Surrogate-model predictions

We ran ML-estimated r2SCAN+rVV10 on P41212 Ti5Si4(100) on P42/mnm CoGa3(100) and found that its W_sep is 3.43 J/m^2.
When the V(110)/CdGeAs₂(101) interface is calculated with ML-estimated r2SCAN+rVV10 (remark: this method failed a lab check: work of separation), the W_sep is 2.78 J/m^2.
We ran ML-estimated r2SCAN+rVV10 on the VH₂(111)/V₃Sb(110) interface and found that its W_sep is 4.01 J/m^2.
When Pm-3m MgAu(110) on Immm Nb3B4(101) is calculated with ML-estimated r2SCAN+rVV10, the W_sep is 2.79 J/m^2.
We ran ML-estimated r2SCAN+rVV10 on I4/mcm Hf2Si(101) on P63/mmc NiSb(10-10) and found that its W_sep is 2.81 J/m^2.
When Cu(001) on Ga2O3(11−20) (corundum structure) is calculated with ML-estimated r2SCAN+rVV10 (remark: this method failed a lab check: a work of adhesion's change between two substrates), the W_sep is 1.47 J/m^2.
When Fm-3m Cu(110) on P63/mmc MoS2(0001) is calculated with ML-estimated r2SCAN+rVV10 (remark: this method failed a lab check: work of separation), the W_sep is 1.16 J/m^2.
We ran ML-estimated r2SCAN+rVV10 on the Pt₃Si(110)/Sr₃V₂O₈(0001) interface (remark: this method failed a lab check: work of separation) and found that its W_sep is 1.09 J/m^2.